RuPd4Zn5 (P4/mmm, no. 123)
functional: ML-r²SCAN
interband imaginary permittivity ε″ at 0.5 eV: 62